Machine-learning estimates, not calculations

ML-predicted HSE06 hybrid DFT gives a N–Mg defect pair (Nᵢ–Mg_Si) in 4H-SiC (space group No. 186) a pairing energy (Mg_Si′ + Nᵢ• -> (Mg_Si–Nᵢ)×, positive = bound) of 2.12 eV.

ML-HSE06 hybrid DFT gives a W–W defect pair (W_Hf–W_Hf) in hafnium oxide (HfO₂) (space group No. 29) a pairing energy (W_Hf′′′ + W_Hf′′′ -> (W_Hf–W_Hf)′′′′′′, positive = bound) of -0.42 eV.

estimated HSE06 hybrid DFT gives a Mg–C defect pair (Mg_Al–C_O) in θ-Al₂O₃ (space group No. 12) a pairing energy (C_O•• + Mg_Al′ -> (C_O–Mg_Al)•, positive = bound) of 1.39 eV.

surrogate HSE06 hybrid DFT predicts that a Mn–Fe defect pair (Mnᵢ–Feᵢ) in diamond cubic Si has a pairing energy (Feᵢ× + Mnᵢ× -> (Feᵢ–Mnᵢ)×, positive = bound) of 0.57 eV.